Task: estimate the ML-r²SCAN result for SrGa2Cr2O7 (R32).
Answer: elastic modulus c11 208 GPa

Q: What does ML-r2SCAN+rVV10 give for Cu3Ni(OH)6Br2 (P-3m1)?
A: The elastic modulus c11 is 124 GPa.

Task: estimate the ML-r²SCAN result for GaZr3Bi (C2/m).
Answer: elastic modulus c11 174 GPa

Q: What does ML-r²SCAN give for Rb3SF2 (Immm)?
A: The elastic modulus c11 is 42 GPa.

Task: estimate the ML-r2SCAN+U result for La9YBi4O21 (P-1).
Answer: elastic modulus c11 141 GPa

Q: What does ML-r²SCAN give for InZr3Pd4 (P4/n)?
A: The elastic modulus c11 is 187 GPa.

Q: What does ML-r2SCAN+rVV10 and r2SCAN give for MgCdSe2 (R3m)?
A: The elastic modulus c11 is 77 GPa.

Q: What does ML-r²SCAN give for Fe5Au3 (Cmmm)?
A: The elastic modulus c11 is 199 GPa.